Estimated by a model fitted to DFT

{"compound": "cubic boron arsenide", "space_group": "#216", "system": "(K_{i} + Sn_{B}) complex", "method": "ML-estimated HSE06", "binding energy (positive if they attract) (Fermi level at mid-gap) [eV]": -0.33}